Machine-learning estimates, not calculations

{"compound": "Pm-3m SrTl(100) with a P42/mnm V8N(100) overlayer", "method": "ML-predicted r2SCAN+rVV10", "work of separation per unit area [J/m^2]": 2.7}
{"compound": "P4/mmm MnPd(110) on P-3m1 CaMg2N2(0001)", "method": "ML-predicted r2SCAN+rVV10", "remark": "this method failed a lab check: work of separation", "work of separation per unit area [J/m^2]": 1.5}
{"compound": "Pa-3 ruthenium diselenide (100) with a Pm-3m potassium zinc fluoride (100) overlayer", "method": "ML-predicted r2SCAN+rVV10", "work of separation per unit area [J/m^2]": 0.8}
{"compound": "Cmcm YGe3(010) on Pm-3n Nb3Te(100)", "method": "ML-predicted r2SCAN+rVV10", "work of separation per unit area [J/m^2]": 3.3}
{"compound": "Fm-3m hafnium dodecaboride (100) with a P63/mmc titanium(0001) overlayer", "method": "ML-predicted r2SCAN+rVV10", "work of separation per unit area [J/m^2]": 6}
{"compound": "I-42d copper indium telluride (110) with a R-3m PdCoO2(01-12) overlayer", "method": "ML-predicted r2SCAN+rVV10", "remark": "this method failed a lab check: work of separation", "work of separation per unit area [J/m^2]": 1}
{"compound": "Pm-3m ErMg(110) on Ima2 Ca2Al2O5(010)", "method": "ML-predicted r2SCAN+rVV10", "remark": "this method failed a lab check: work of separation", "work of separation per unit area [J/m^2]": 2.3}
{"compound": "Pm-3m YbPd(110) with an I4/mmm indium(101) overlayer", "method": "ML-predicted r2SCAN+rVV10", "work of separation per unit area [J/m^2]": 1.9}